Surrogate-model predictions

We ran ML-predicted HSE06 hybrid DFT on the Ge_Si–Sb_C pair in 4H-SiC and found that its association energy for neutral pair from neutral constituents (isolated defects minus complex) is -0.14 eV. When the Al_Hf–Cu_i pair in monoclinic HfO2 [P2_1/c] is calculated with ML-predicted HSE06 hybrid DFT, the association energy for Al_Hf′ + Cu_i′ → (Al_Hf–Cu_i)′′ (isolated defects minus complex) is 0.47 eV. We ran surrogate HSE06 hybrid DFT on the Li_Zr–Mo_Zr pair in m-ZrO2 and found that its association energy for Fermi level at the host's own trapped hole's level (isolated defects minus complex) is -0.23 eV. When the Ca_Ga–Fe_i pair in wurtzite GaN is calculated with surrogate HSE06 hybrid DFT, the association energy for E_F at the CBM (isolated defects minus complex) is 0.36 eV. We ran surrogate HSE06 hybrid DFT on the Fe_Al–N_O pair in corundum (Al2O3) and found that its association energy for neutral pair from neutral constituents (isolated defects minus complex) is 0.58 eV. We ran ML-estimated HSE06 hybrid DFT on interstitial Fe next to interstitial Si in diamond cubic Si [Fd-3m] and found that its association energy for neutral pair from neutral constituents (isolated defects minus complex) is 1.55 eV. When the Sn_Zn–Cr_i pair in indium gallium zinc oxide (InGaZnO4) [P2/m] (ordered alloy structure) is calculated with surrogate HSE06 hybrid DFT, the association energy for neutral pair from neutral constituents (isolated defects minus complex) is 0.4 eV. When the K_Ga–Li_Ga pair in monoclinic Ga2O3 is calculated with surrogate HSE06 hybrid DFT, the association energy for neutral pair from neutral constituents (isolated defects minus complex) is 2.67 eV. We ran surrogate HSE06 hybrid DFT on As on Al's site next to a vacancy of Al in wurtzite AlN [P63mc] and found that its association energy for As_Al^{••} + V_Al′′′ → (As_Al–V_Al)′ (isolated defects minus complex) is 3.54 eV. We ran surrogate HSE06 hybrid DFT on the As_O–P_O pair in hexagonal GeO2 and found that its association energy for As_O′ + P_O′ → (As_O–P_O)′′ (isolated defects minus complex) is 0.21 eV.